Estimates from a network trained on simulations (not calculations).

Calculations on Li₂Fe₄TePt₉O₂₄ (space group P2₁/c, monoclinic) with ML-r²SCAN+U yield a formation energy from the elements of -1.10 eV per atom. With ML-r²SCAN, we obtain for the (010) Cu₃Ti₄Mo₃O₂₀ surface (space group P2/c, monoclinic) an ionization potential of 7.31 eV. With ML-r²SCAN, we obtain for the neutral v_O defect in Ga₂TaNb₃O₁₂ (space group C2/m, monoclinic) (in the oxygen-rich limit) a formation enthalpy of 4.98 eV. With ML-r²SCAN, we obtain for Na₂Sc₂Si₃O₁₀ (space group Fdd2, orthorhombic) a formation energy from the elements of -3.15 eV per atom. Calculations on the (211̄) Ba₃Zr₂O₇ surface (space group P2₁/c, monoclinic) with ML-r²SCAN+rVV10 yield a surface energy γ of 1.14 J/m^2. With ML-r²SCAN, we obtain for Sc₃ZrN₃ (space group I4̄3m, cubic) a shear modulus μ of 115 GPa. Calculations on the Si/SiGe (Ge fraction 0.25) heterojunction on Si₀.₀₆₂₅Ge₀.₉₃₇₅(001) with ML-HSE06 with spin–orbit coupling (remark: this method failed a lab check) yield an E_c(Si₀.₇₅Ge₀.₂₅) - E_c(Si) of 0.19 eV. Calculations on Zr₂TiCr₄Te₁₁ (space group P4, tetragonal) with ML-r²SCAN+rVV10 yield a shear modulus μ of 25.1 GPa. Calculations on the (0001) HfNi₂As₂ surface (space group P3̄m1, trigonal) with ML-r²SCAN yield a vacuum work function of 5.04 eV. With ML-HSE06 with spin–orbit coupling, we obtain for the GaAsP (P fraction 0.0625)/AlGaP (Al fraction 0.5625) heterojunction on GaAs(001) (remark: this method failed a lab check) an E_c(Al₀.₅₆₂₅Ga₀.₄₃₇₅P) - E_c(GaAs₀.₉₃₇₅P₀.₀₆₂₅) of -0.16 eV. With ML-r²SCAN, we obtain for the (101̄0) LiCaVF₆ surface (space group P3̄1c, trigonal) an ionization potential of 4.87 eV. With ML-r²SCAN+rVV10, we obtain for Td-WTe₂/ML WSi₂N₄ an unrelaxed work of adhesion of 0.27 J/m^2.